ML-DD-r2SCANH with spin-orbit coupling gives Cd3ZnTe4 [P-43m] a DD-r²SCANH direct–fundamental gap difference Eg,dir − Eg of 0.001 eV.
ML-DD-r2SCANH with spin-orbit coupling predicts that K5Li2ZnCuSO4 [P4/mmm] has a DD-r²SCANH direct–fundamental gap difference Eg,dir − Eg of 0.063 eV.
ML-DD-r2SCANH with spin-orbit coupling gives C15H14INO [P2_1] a DD-r²SCANH direct–fundamental gap difference Eg,dir − Eg of 0.037 eV.
ML-DD-r2SCANH with spin-orbit coupling predicts that xenon tetrafluoride [P2_1/c] has a DD-r²SCANH direct–fundamental gap difference Eg,dir − Eg of 0.025 eV.
ML-DD-r2SCANH with spin-orbit coupling gives Cd3Te2Se [Cc] a DD-r²SCANH direct–fundamental gap difference Eg,dir − Eg of 0.000 eV.
ML-DD-r2SCANH with spin-orbit coupling predicts that AgY2AuSe4 [P21/c] has a DD-r²SCANH direct–fundamental gap difference Eg,dir − Eg of 0.051 eV.
ML-DD-r2SCANH with spin-orbit coupling predicts that K3Tl5In2Br20 [Pc] has a DD-r²SCANH direct–fundamental gap difference Eg,dir − Eg of 0.033 eV.
ML-DD-r2SCANH gives Ba2CoNpO6 [Fm-3m] a DD-r²SCANH direct–fundamental gap difference Eg,dir − Eg of 0.077 eV.
ML-DD-r2SCANH with spin-orbit coupling gives RbTiF5 [Imma] a DD-r²SCANH direct–fundamental gap difference Eg,dir − Eg of 0.006 eV.
ML-DD-r2SCANH with spin-orbit coupling gives Sr6PbO8 [Fm-3m] a DD-r²SCANH direct–fundamental gap difference Eg,dir − Eg of 0.023 eV.
ML-DD-r2SCANH with spin-orbit coupling gives MgAl2GeP4 [I-42m] a DD-r²SCANH direct–fundamental gap difference Eg,dir − Eg of 0.104 eV.
ML-DD-r2SCANH with spin-orbit coupling gives AgInCdSiSe4 [I-4] a DD-r²SCANH direct–fundamental gap difference Eg,dir − Eg of 0.191 eV.
ML-DD-r2SCANH with spin-orbit coupling gives PbMgF6 [R-3] a DD-r²SCANH direct–fundamental gap difference Eg,dir − Eg of 0.021 eV.
ML-DD-r2SCANH with spin-orbit coupling predicts that CdAlAsS [Pca21] has a DD-r²SCANH direct–fundamental gap difference Eg,dir − Eg of 0.000 eV.
ML-DD-r2SCANH with spin-orbit coupling gives KErP4O12 [P21] (remark: 4f levels left out) a DD-r²SCANH direct–fundamental gap difference Eg,dir − Eg of 0.055 eV.
ML-DD-r2SCANH with spin-orbit coupling predicts that BAsO3Se [P3_1] has a DD-r²SCANH direct–fundamental gap difference Eg,dir − Eg of 0.145 eV.
ML-DD-r2SCANH with spin-orbit coupling gives thallium(I) orthovanadate [P6_3] a DD-r²SCANH direct–fundamental gap difference Eg,dir − Eg of 0.194 eV.
ML-DD-r2SCANH gives La7BiO12 [R-3] a DD-r²SCANH direct–fundamental gap difference Eg,dir − Eg of 0.051 eV.
ML-DD-r2SCANH with spin-orbit coupling gives Sr4CaMgAl4N8 [C2] a DD-r²SCANH direct–fundamental gap difference Eg,dir − Eg of 0.046 eV.
ML-DD-r2SCANH with spin-orbit coupling gives Lu2BeAlBO7 [P1] a DD-r²SCANH direct–fundamental gap difference Eg,dir − Eg of 0.080 eV.
ML-DD-r2SCANH with spin-orbit coupling gives BaLaCoS3 [Cmcm] a DD-r²SCANH direct–fundamental gap difference Eg,dir − Eg of 0.101 eV.
ML-DD-r2SCANH with spin-orbit coupling predicts that SrSb2S4 [P1] has a DD-r²SCANH direct–fundamental gap difference Eg,dir − Eg of 0.103 eV.
ML-DD-r2SCANH with spin-orbit coupling predicts that Zn3HfO2F6 [P2/m] has a DD-r²SCANH direct–fundamental gap difference Eg,dir − Eg of 0.009 eV.
ML-DD-r2SCANH with spin-orbit coupling gives BeGeSb2 [I-42d] a DD-r²SCANH direct–fundamental gap difference Eg,dir − Eg of 0.460 eV.